Rough figures, taken from calculations and perturbed at random

| crystal | symmetry | case | theory | remark | binding energy of the complex for (S_O–W_Hf)^{×} formed from S_O^{×} + W_Hf^{×} (isolated defects minus complex) [eV] |
|---|---|---|---|---|---|
| monoclinic HfO2 | P21/c, no. 14 | S_O-W_Hf pair | approximate HSE06 | a level of S_O–W_Hf may be missing | 0.7 |